Neural-network predictions (not first-principles results).

According to ML-r2SCAN+rVV10, the CsCl-type TlCl (100)/cubic Rb2O (111) interface, lattice match 2 (remark: this method failed a lab check) has a work of separation of 0.45 J/m².
At the ML-r2SCAN+rVV10 level, the rhombohedral YOF (0001)/cubic ZrIr3 (100) interface (remark: this method failed a lab check) shows a work of separation of 0.97 J/m².
According to ML-r2SCAN+rVV10, P63/mmc Zr2InN(0001) on Pna21 BiInO3(110) (remark: this method failed a lab check) has a work of separation of 4.22 J/m².
At the ML-r2SCAN+rVV10 level, P42/mnm Bi2MgO6(101) on Fm-3m Rb2S(111) (remark: this method failed a lab check) shows a work of separation of 1.16 J/m².
At the ML-r2SCAN+rVV10 level, the tetragonal GeO2 (101)/rhombohedral BaGeF6 (11-20) interface (remark: this method failed a lab check) shows a work of separation of 0.58 J/m².
At the ML-r2SCAN+rVV10 level, I4/m Ga2Te5(100) on F-43m ZnSe(111)A (remark: this method failed a lab check) shows a work of separation of 0.39 J/m².
According to ML-r2SCAN+rVV10, P63/mmc La(0001) on Cmcm YGe(010) (remark: this method failed a lab check) has a work of separation of 1.79 J/m².
According to ML-r2SCAN+rVV10, the cubic VN (100)/α-CdP2 (100) interface (remark: this method failed a lab check) has a work of separation of 0.76 J/m².
According to ML-r2SCAN+rVV10, the orthorhombic PbZrO3 (001)/antifluorite Rh2P (100) interface (remark: this method failed a lab check) has a work of separation of 2.46 J/m².
According to ML-r2SCAN+rVV10, the hexagonal InGaO3 (0001)/orthorhombic BiVO4 (001) interface (remark: this method failed a lab check) has a work of separation of 1.15 J/m².
According to ML-r2SCAN+rVV10, Pm-3m HoHg(100) on P63/mmc MoSe2(0001) (remark: this method failed a lab check) has a work of separation of 1.63 J/m².
At the ML-r2SCAN+rVV10 level, P41212 TeO2(110) on P2/c GdTaO4(001) (remark: this method failed a lab check) shows a work of separation of 0.79 J/m².
According to ML-r2SCAN+rVV10, the hexagonal Pt2Ge (10-11)/cubic LaMg (110) interface (remark: this method failed a lab check) has a work of separation of 3.52 J/m².
At the ML-r2SCAN+rVV10 level, the cubic LaMg2 (110)/orthorhombic FeAl3Si2 (001) interface (remark: this method failed a lab check) shows a work of separation of 2.60 J/m².
At the ML-r2SCAN+rVV10 level, the triclinic Te3SeO8 (001)/InSe (0001) [P63/mmc] interface (remark: this method failed a lab check) shows a work of separation of 0.21 J/m².
At the ML-r2SCAN+rVV10 level, P42/mnm MoO2(100) on I-42d ZnSnP2(101) (remark: this method failed a lab check) shows a work of separation of 0.74 J/m².